Please note that all values here are machine-learned estimates of the indicated method's results, not actual calculations or measurements. Some random noise has been added.

The entry for the V3Si/Ge(100) interface with substitutional Zn (remark: an idealized interface) records the ML-estimated r2SCAN bulk-to-interface transfer energy (dopant energy at the best interface site minus that in the semiconductor) as -1.5 eV.
Method: ML-estimated HSE06; property: binding energy of the complex (neutral defects, energy released on pairing); structure: the H-Zr pair (H_i–Zr_i) in cubic zinc telluride; value: about 2.4 eV.
ML-estimated r²SCAN+rVV10 relaxed adhesion energy (work per area to split the interface, minimized over which surface keeps the impurity) for an interface holding a sheet density of 1.2e15 F atoms per cm² between Mg(0001) and Sc2O3(110) (remark: this method failed a lab check: a work of adhesion's change between two substrates): about 1.3 J/m2.
Method: ML-estimated r2SCAN; property: segregation energy (best interface site versus semiconductor bulk, negative values favour pile-up); structure: Bi on a host lattice site located at the SiGe(100)/Tm boundary (remark: an idealized interface); value: -1.3 eV.
The value we adopt for the ML-estimated r2SCAN best-site segregation energy (interface minus semiconductor interior) of an interstitial Ru atom at the Si(111) face beneath a layer of TiAl (remark: an idealized interface) is about -2.7 eV.
When Sb on O's site next to interstitial Al in rutile TiO2 (P42/mnm) is treated with ML-estimated HSE06, the E_bind (positive means attraction) for neutral pair from neutral constituents is -0.21 eV.
Going by ML-estimated r2SCAN, the interfacial segregation energy (energy at the preferred interface site, taking the semiconductor interior as zero) for the N_Si substitutional defect at the boundary between Si(100) and a film of HfB2 (AlB2 type) (remark: an idealized interface) should be -3.71 eV.
What does ML-estimated r2SCAN give for the relaxed interfacial work of separation of HfSiO4(101) coated with Nb(110), with 9.7 atoms of Cl per square nanometre at the boundary (remark: not checked against measurements)? about 0.1 J/m2.
With the ML-estimated HSE06 functional, the binding energy (positive if they attract) (between neutral defects) for Pt on Ge's site next to interstitial Fe in zinc-blende SiGe (F-43m, an ordered alloy) works out to about 1.60 eV.
In the case of the Nb_Sn-Sc_Sn complex in rutile O₂Sn (P4₂/mnm), the complex binding energy (positive means attraction) for neutral pair from neutral constituents from ML-estimated HSE06 is 2.5 eV.
Modelling the tungsten–hafnium complex (Wᵢ–Hfᵢ) in monoclinic zirconium oxide with ML-estimated HSE06, one finds that the binding energy (positive if they attract) (between neutral defects) is -0.3 eV.
For the energy of segregation (dopant at the optimal interface site minus dopant in the semiconductor) for a single Co interstitial at the Mo3Ge (A15)/Si(111) interface (remark: an idealized interface), the ML-estimated r2SCAN value is about -2.3 eV.
For a vacancy whose nearest neighbours include one B in Ge with the Hf interstitial attached, ML-estimated HSE06 gives the trap binding energy (last interstitial only, all species neutral, positive if trapped) as 4.68 eV.
